cubic Mn4Sr3DyO12 in Im-3, (110) facet | ML-DFT (r2SCAN) | *H2O adsorption energy ΔE from r2SCAN -1.1 eV